These calculated values have been blurred a little, so none is exact

CuAu-type InGaAs2, C_As substitutional defect paired with the C-on-As substitution at nearest-neighbour distance, an ordered alloy
functional: approximate HSE06
binding energy with the Fermi level at the conduction band's bottom: -0.29 eV